Estimates for ideal, clean interfaces

Calculations on Nb2AlC(0001)/InP(111)B with estimated r2SCAN+rVV10 (remark: this method failed a lab check: work of separation) yield a work of separation of 3.73 J/m².
With estimated r2SCAN+rVV10, we obtain for the Pb(001)–ThO2(111) (fluorite structure) interface (remark: this method failed a lab check: a work of adhesion's change between two substrates) a work of separation of 0.39 J/m².
Calculations on PdSb2(110)/Nb3Te4(10-10) with estimated r2SCAN+rVV10 yield a work of separation of 1.22 J/m².
With estimated r2SCAN+rVV10, we obtain for Pmmn Cu3Sn(001) on Fm-3m NiSi2(111) a work of separation of 1.61 J/m².